Machine-learning estimates, not calculations

1. HfO2 [Pca21], H_i-N_i complex: surrogate HSE06 (remark: shallow levels aren't counted) +3/+2 thermodynamic level below the CBM 4.41 eV